* Y<sub>3</sub>Ag<sub>4</sub>Zn<sub>4</sub> intermetallic [No. 71]: ML-r2SCAN meta-GGA unscreened plasma frequency 4.54 eV